Estimates, from a fitted model

ML-estimated static dielectric constant:
Al6O13Zn4 8.6
Rb0.25Cs0.75H 11.3
SrZrTe3 (Pm-3m) 36.9
Ba2As2PbSe2S4 20.3
Ga3GdCa4O10 (Cm, No. 8) 12.8
K2GeTe3 9.1
As2Be 11.8
Sn4TlHo5Se2S14 19.0
KTcCl5 6.2
Mg0.66Fe0.34O 12.2
RbCsSbF5 7.2
Sr2Tb3Sb3O14 17.1
VNdSe4 15.2
CaSr2Ge2O7 10.4
CdGd2Rb2SeS4 12.5
CrScB2O6 9.6
Mn0.95S0.05MoO4 9.4
CoNb2Sr3O9 31.9
AsPbO3 26.8
Cr2AlNaO8 (C2/m, No. 12) 7.6
CaIBr 6.6
Ba6Ru2SN6 19.4
NiIn2O4 10.9
Sr0.3Ba0.7TiI6O18 15.2